Formula; Space group; Functional; Universal anisotropy index A^U
tetragonal PtBi5Co4; P4/mmm, tetragonal; ML-DFT-r2SCAN; 0.9